ML estimates for real and hypothetical materials (not calculations)

ML-r2SCAN+rVV10 with HSE06 band edges run on P2/c Lu2WO6(100) on P-3m1 MgI2(0001) finished: valence band offset ΔEv (positive if lower in the substrate) = -0.82 eV
ML-HSE06 run on orthorhombic Si6Ge4Bi10O35 [Fmm2, No. 42] finished: high-frequency dielectric constant = 4.09
ML-r2SCAN run on CaRhGa3Al [Pmma] finished: predicted band gap Eg = 0.00 eV
an ML model of a dielectric-dependent hybrid + spin-orbit coupling run on Ba0.5Sr0.5ZrO3/PbZrO3 heterostructure, strained to K0.5Ag0.5NbO3 (001) (remark: this method failed a lab check) finished: valence band offset ΔEv (positive if lower in the second layer) = -1.21 eV